Machine-learning estimates, not calculations

compound & functional & remark & result \\
\hline
orthorhombic Nb$_{3}$B$_{4}$(001) on top of rhombohedral KBrO$_{3}$(11$\bar{2}$0) & ML-estimated r2SCAN+rVV10 & this method failed a lab check: work of separation & ideal work of separation (W$_{sep}$) 5.56 J/m^2 \\
Pm-3m YbIn(111) on Pm-3m HoMg(110) & ML-estimated r2SCAN+rVV10 & - & ideal work of separation (W$_{sep}$) 2.02 J/m^2 \\
cubic RuGe(100) on top of tetragonal Y$_{2}$Ge$_{2}$O$_{7}$(001) & ML-estimated r2SCAN+rVV10 & - & ideal work of separation (W$_{sep}$) 1.08 J/m^2 \\
trigonal ZrTe$_{2}$(0001) on top of orthorhombic LaRh(001) & ML-estimated r2SCAN+rVV10 & - & ideal work of separation (W$_{sep}$) 1.31 J/m^2 \\
c-BN(100) on top of rhombohedral IrF$_{3}$(01$\bar{1}$2) & ML-estimated r2SCAN+rVV10 & - & ideal work of separation (W$_{sep}$) 3.86 J/m^2 \\
cubic HfN(100) on top of cubic RbF(100) & ML-estimated r2SCAN+rVV10 & this method failed a lab check: work of separation & ideal work of separation (W$_{sep}$) 0.64 J/m^2 \\
rhombohedral Ge$_{4}$As$_{2}$Te$_{7}$(0001) on top of half-Heusler ZrCoBi(110) & ML-estimated r2SCAN+rVV10 & - & ideal work of separation (W$_{sep}$) 1.26 J/m^2 \\
tetragonal Zr$_{3}$Ge(100) on top of tetragonal SnO(001) & ML-estimated r2SCAN+rVV10 & this method failed a lab check: work of separation & ideal work of separation (W$_{sep}$) 1.58 J/m^2 \\
tetragonal FePt(001) on top of L12 Ni$_{3}$Si(100) & ML-estimated r2SCAN+rVV10 & - & ideal work of separation (W$_{sep}$) 4.6 J/m^2 \\
trigonal PtSe$_{2}$(0001) on top of trigonal Ta$_{2}$C(01$\bar{1}$1) & ML-estimated r2SCAN+rVV10 & - & ideal work of separation (W$_{sep}$) 1.66 J/m^2 \\
hexagonal YGa$_{2}$(0001) on top of cubic PbSe(111) & ML-estimated r2SCAN+rVV10 & this method failed a lab check: work of separation & ideal work of separation (W$_{sep}$) 2.15 J/m^2 \\
P63/mmc AuSn(10-11) on P6/mmm TaB2(10-12) & ML-estimated r2SCAN+rVV10 & - & ideal work of separation (W$_{sep}$) 2.71 J/m^2 \\
cubic perovskite-type SrMoO$_{3}$(110)–Ta(110) interface & ML-estimated r2SCAN+rVV10 & this method has passed no lab check, and failed one on pairs that react & separation work 3.02 J/m^2 \\
I4/mmm WSi2(001) on P4/mmm MnPd(001) & ML-estimated r2SCAN+rVV10 & - & ideal work of separation (W$_{sep}$) 3.69 J/m^2 \\
cubic Co$_{2}$MnGa(100) on top of cubic ScPt$_{3}$(100) & ML-estimated r2SCAN+rVV10 & - & ideal work of separation (W$_{sep}$) 5.44 J/m^2 \\
cubic LaRh$_{2}$(111) on top of rhombohedral MgB$_{9}$N(0001) & ML-estimated r2SCAN+rVV10 & this method failed a lab check: work of separation & ideal work of separation (W$_{sep}$) 3.13 J/m^2 \\